Estimated by a model fitted to DFT

| Formula | Method | Remark | Work of separation [J/m²] |
|---|---|---|---|
| ThNi2(0001) on top of Ti2Se(010) | ML-predicted r²SCAN+rVV10 | - | 3.61 |
| Cu3Al(021) on top of NbB(001) | ML-predicted r²SCAN+rVV10 | - | 4.03 |
| cubic CdS(111)A on top of Li2Te(111) | ML-predicted r²SCAN+rVV10 | - | 0.71 |
| monoclinic tungsten trioxide-type WO3(010) with an Al(001) overlayer | ML-predicted r²SCAN+rVV10 | this method failed a lab check: a work of adhesion's change between two substrates | 1.6 |
| SrSnO3(010) on top of LaCuOS(102) | ML-predicted r²SCAN+rVV10 | - | 1.47 |
| BaNb7O9(001) on top of MgO(100) | ML-predicted r²SCAN+rVV10 | this method failed a lab check: work of separation | 1.76 |
| RbAgO(110) on top of CaAgAs(10-10) | ML-predicted r²SCAN+rVV10 | - | 0.7 |
| MgSiAs2(101) on top of PtGeSe(010) | ML-predicted r²SCAN+rVV10 | - | 0.76 |
| ScB2(11-20) on top of FeAl6(001) | ML-predicted r²SCAN+rVV10 | - | 2.82 |
| K(110) on top of Cu3Ge(100) | ML-predicted r²SCAN+rVV10 | - | 1.05 |
| TaTe4(100) on top of K2PtCl6(100) | ML-predicted r²SCAN+rVV10 | this method failed a lab check: work of separation | 0.19 |
| Pm-3m Ni3Si(100) on Pnma MoO3(100) | ML-predicted r²SCAN+rVV10 | this method failed a lab check: work of separation | 1.67 |